# Output of a DFT surrogate for known or invented materials

Crystal; Theory; Remark; Result
La0.5Y0.5ScO3/SrSnO3 on SrTiO3(001); an ML model of a dielectric-dependent hybrid + SOC; this method failed a lab check; conduction-band offset (SrSnO3 minus La0.5Y0.5ScO3) -2.54 eV
potassium tantalate/SrHfxSn1−xO3 (x = 0.5) heterostructure, pseudomorphic on LSAT(001); an ML model of a dielectric-dependent hybrid + SOC; this method failed a lab check; conduction-band offset (SrHf0.5Sn0.5O3 minus KTaO3) 2.86 eV
lanthanum gallate/calcium hafnate heterostructure, pseudomorphic on KSbO3(001); an ML model of a dielectric-dependent hybrid + SOC; this method failed a lab check; conduction-band offset (CaHfO3 minus LaGaO3) 0.73 eV
LaAlxLu1−xO3 (x = 0.5)/sodium tantalate heterostructure, pseudomorphic on PrScO3(001); an ML model of a dielectric-dependent hybrid + SOC; this method failed a lab check; conduction-band offset (NaTaO3 minus LaAl0.5Lu0.5O3) -2.67 eV
BaHfxTi1−xO3 (x = 0.75)/CaHfxGe1−xO3 (x = 0.75) heterostructure, pseudomorphic on Ba0.5Pb0.5SnO3(001); an ML model of a dielectric-dependent hybrid + SOC; this method failed a lab check; conduction-band offset (CaHf0.75Ge0.25O3 minus BaHf0.75Ti0.25O3) 1.66 eV
CaxPb1−xSnO3 (x = 0.5)/strontium stannate heterostructure, pseudomorphic on SrSnO3(001); an ML model of a dielectric-dependent hybrid + SOC; this method failed a lab check; conduction-band offset (SrSnO3 minus Ca0.5Pb0.5SnO3) -0.32 eV
β-In0.25Ga1.75O3/β-Al0.25In0.5Ga1.25O3 on β-In2O3(010); an ML model of a dielectric-dependent hybrid + SOC; this method failed a lab check; conduction-band offset (β-Al0.25In0.5Ga1.25O3 minus β-In0.25Ga1.75O3) 0.05 eV
silver tantalate/Sr0.5Pb0.5Hf0.75Ti0.25O3 heterostructure, pseudomorphic on Ba0.5Ca0.5GeO3(001); an ML model of a dielectric-dependent hybrid + SOC; this method failed a lab check; conduction-band offset (Sr0.5Pb0.5Hf0.75Ti0.25O3 minus AgTaO3) 0.61 eV